Surrogate-model predictions for possibly hypothetical materials (not first-principles results)

With an ML model of a dielectric-dependent hybrid + spin-orbit coupling, we obtain for a K₀.₅Ag₀.₅NbO₃/KTaO₃ heterostructure on AgSbO₃(001) (remark: this method failed a lab check) a hole barrier from K₀.₅Ag₀.₅NbO₃ into KTaO₃ of 0.7 eV.
Calculations on SrSnO3/BaZrO3 on La0.5Bi0.5In0.5Y0.5O3(001) with an ML model of a dielectric-dependent hybrid + spin-orbit coupling (remark: this method failed a lab check) yield a hole barrier from SrSnO₃ into BaZrO₃ of -0.2 eV.
With an ML model of a dielectric-dependent hybrid + spin-orbit coupling, we obtain for a β-Al₀.₂₅In₀.₅Ga₁.₂₅O₃/β-Al₀.₅In₀.₅GaO₃ heterostructure on β-In₀.₂₅Ga₁.₇₅O₃(−201) (remark: this method failed a lab check) a hole barrier from β-Al₀.₂₅In₀.₅Ga₁.₂₅O₃ into β-Al₀.₅In₀.₅GaO₃ of 0.0 eV.
Calculations on a LaAl₀.₂₅Ga₀.₇₅O₃/KNbO₃ heterostructure on NdGaO₃(001) with an ML model of a dielectric-dependent hybrid + spin-orbit coupling (remark: this method failed a lab check) yield a hole barrier from LaAl₀.₂₅Ga₀.₇₅O₃ into KNbO₃ of 0.0 eV.